Estimates, from a fitted model

# ML-estimated volume per atom V₀ [Å³]; ML-estimated Debye temperature Θ_D [kelvins]
Fe1 Zn1 13.0, 370
Cu8 N7 Sr19 27, 230
Cr2 H1 K1 O7 14.5, 260
CaTi3CuNiO9 (space group R-3) 10.2, 610
CsLaC2O6 15.3, 290
MoCd2H8CuB2O4 (space group P21/c) 10.4, 300
Ir2 Mn1 O9 Te1 11.0, 460
GeBaPbO4 17.4, 270
Al1 B1 Br8 C5 N1 O3 25, 150
Br6 Hf1 Rb2 34, 130
H4 Li1 O9 S1 Ti2 (space group No. 132) 10.1, 480
Be1 Li2 O6 Si2 10.2, 740
Bi16 Ce9 S3 30, 160
Ba0.93Ca0.07ZrO3 14.7, 540
CsTeP3HO10 15.0, 290
Eu1 K1 Li1 O5 Ta1 13.5, 360